Estimates, from a fitted model

Each compound, then its ML-estimated modulus of compression [GPa]
FeRh₃ = 230
LaSiGe (I4₁md, No. 109) = 78
Fe₂AlN = 170
Au0.53Mg0.47 = 90
CrSO₅ = 53
Er₂S₇Sn₂ = 68
Ca4Sn6P7 = 49
Nd₂Ga₂Pb₃O₉ = 80
Pb₈Co₃F₂₄ = 58
HfAlO = 170
Tb₂Ir₂S₇ = 110
K1.84Li0.16NiC2O6 = 49
CGeLuRu2 = 180
KBr₃ = 9
Nb0.09B2Mo0.91 (P6/mmm) = 290
Mn₂.₄₃Fe₀.₄₆₀₆In₀.₀₀₉₄Ca₀.₁₂Al₁.₉₈Si₃O₁₂ = 180
Sr₁₀(VO₄)₆(OH)₂ = 69
GaNiBi (P-62m) = 90
Zr0.75Sc0.25V2 = 120
KAgSe₄ = 20
B₄Te = 100
SrMgO₂ = 110
PrMoN₃ = 160
LiAgO = 61